Estimates, from a fitted model

# ML-estimated zero-frequency dielectric constant
Sr₄Al₂H₂₂CO₂₀ | 7.3
GeCl3.7Br0.3 [P21/c] | 3.89
TlV₃Se₁.₉Ni₀.₁O₁₂ | 18.4
CaMg(GeO₃)₂ | 8.8
monoclinic SmH₂O₂F [P2₁/m, monoclinic] | 11.6
ordered Hf₀.₆Ti₀.₄PbO₃ | 277
MgS₀.₉O₀.₁ | 14.3
Be₀.₇₄Mg₀.₂₆O | 8.2